K3La3USe4S4 [P21], (001) surface, from the bulk band edges; ML-r2SCAN+rVV10; VBM depth below vacuum: 2.6 eV